{"compound": "Li4Be3As3O12Cl", "space_group": "P-43n", "method": "ML-r2SCAN+U, of the electrons alone, at long wavelengths", "birefringence magnitude": 0.001}
{"compound": "Na3VS4", "space_group": "P-43m", "method": "ML-r2SCAN", "e⁻ polaron eff. mass [m_0]": 6.6}
{"compound": "Sc5RhZn4", "space_group": "P4/mmm", "method": "ML-r2SCAN", "mean sound speed [km s⁻¹]": 3.30}
{"compound": "BaNd2Se4", "space_group": "Pnma", "method": "ML-r2SCAN+rVV10", "electron effective mass along c [m_0]": 0.67}
{"compound": "Tm3Ir2Si3", "space_group": "Cmcm", "method": "ML-r2SCAN", "ε″ (interband, 0.75 eV)": 31.3}
{"compound": "RbAlMo3O8", "space_group": "P1", "method": "ML-r2SCAN+U and HSE06", "highest piezoelectric harvester figure of merit [GPa]": 2.41}
{"compound": "InFeGe3Ir3OsRu3", "space_group": "Ima2", "method": "ML-r2SCAN", "minimum plasma energy ħω_p [eV]": 1.90}
{"compound": "KRbGa2Cl8", "space_group": "R-3", "method": "ML-r2SCAN+SOC", "spin splitting ΔE_VB [meV]": 0.00}
{"compound": "RuFeN2", "space_group": "I-42d", "method": "ML-r2SCAN", "K [GPa]": 194}
{"compound": "Ca5MgAl16Zn15Ga3", "space_group": "P-62m", "method": "ML-r2SCAN", "λ × ρ_0 [×10⁻¹⁶ Ω m²]": 21.0}
{"compound": "Na2ZnPb", "space_group": "P6_3/mmc", "method": "ML-r2SCAN", "vibrational free energy at 200 K [meV per atom]": -18.0}
{"compound": "Ru63Sb", "space_group": "Fmm2", "method": "ML-r2SCAN", "cell volume per atom [Å³ per atom]": 13.5}